{"formula": "PbGe2F6", "sg": "No. 162", "case": "at 300 K", "xc": "ML-r2SCAN", "κL (isotopically pure) [W/mK]": 1.06}